Machine-learning estimates, not calculations

| Crystal | Theory | Remark | Work of separation [J/m²] |
|---|---|---|---|
| NaCl(001) (rock salt type) with a Cd(0001) overlayer | ML-predicted r²SCAN+rVV10 | this method failed a lab check: a work of adhesion's change between two substrates | 0.29 |